Surrogate-model predictions

Formula, Method, Remark, Work of separation [J/m²]
Ba2CaWO6(110) [I4/m]/RbGeI3(100) [Pm-3m] interface, estimated r²SCAN+rVV10, -, 0.9
TbZn(111) [Pm-3m]/Au(111) [Fm-3m] interface, estimated r²SCAN+rVV10, -, 3.1
Ni(111) in contact with NbB(010), estimated r²SCAN+rVV10, "this method has passed no lab check, and failed one on pairs that react", 4.7
Sc3InN(100) [Pm-3m]/Sb2Te(0001) [P-3m1] interface, estimated r²SCAN+rVV10, -, 2.4
Im-3 CoSb3(110) on F-43m InAs(110), estimated r²SCAN+rVV10, -, 1.2
Pm-3m NdHg(110) on Pnma NiGe(101), estimated r²SCAN+rVV10, -, 2.5
Li(110) in contact with TiC(110), estimated r²SCAN+rVV10, "this method has passed no lab check, and failed one on pairs that react", 2.6
P63/mmc Hf(10-11) on Pnma InSbS3(001), estimated r²SCAN+rVV10, this method failed a lab check: work of separation, 3.4